Surrogate-model predictions

{"compound": "Sr3SnO(110) with a Nb3Au(100) overlayer", "method": "ML-r2SCAN+rVV10", "interfacial work of separation [J/m2]": 1.5}
{"compound": "Sn2S3(001) with an Ir3Si4(100) overlayer", "method": "ML-r2SCAN+rVV10", "remark": "this method failed a lab check: work of separation", "interfacial work of separation [J/m2]": 1.22}
{"compound": "TiRe(111) with a NbRh3(100) overlayer", "method": "ML-r2SCAN+rVV10", "interfacial work of separation [J/m2]": 5.07}
{"compound": "Sc3InN(111) with a Sr(0001) overlayer", "method": "ML-r2SCAN+rVV10", "interfacial work of separation [J/m2]": 1.73}
{"compound": "YbPd(111) with an YPt2(111) overlayer", "method": "ML-r2SCAN+rVV10", "interfacial work of separation [J/m2]": 3.06}
{"compound": "BaAgP(11-20) with a Zr2InN(0001) overlayer", "method": "ML-r2SCAN+rVV10", "remark": "this method failed a lab check: work of separation", "interfacial work of separation [J/m2]": 2.43}
{"compound": "P42/nmc Nb4O5(100) on F-43m Li2AgSb(110)", "method": "ML-r2SCAN+rVV10", "remark": "this method failed a lab check: work of separation", "interfacial work of separation [J/m2]": 2.04}
{"compound": "ZrTe(11-20) with a WC(11-20) overlayer", "method": "ML-r2SCAN+rVV10", "interfacial work of separation [J/m2]": 2.6}
{"compound": "P63/mmc Co(10-10) on I4/mmm Ca4Sb2O(001)", "method": "ML-r2SCAN+rVV10", "remark": "this method failed a lab check: work of separation", "interfacial work of separation [J/m2]": 1.49}
{"compound": "I4/mmm La2BiO2(101) on Pna21 ZnCl2(110)", "method": "ML-r2SCAN+rVV10", "remark": "this method failed a lab check: work of separation", "interfacial work of separation [J/m2]": 1.06}
{"compound": "Fm-3m ThN(100) on Fm-3m Cu(111)", "method": "ML-r2SCAN+rVV10", "interfacial work of separation [J/m2]": 2.43}
{"compound": "As(0001) with a TiH2(101) overlayer", "method": "ML-r2SCAN+rVV10", "interfacial work of separation [J/m2]": 0.8}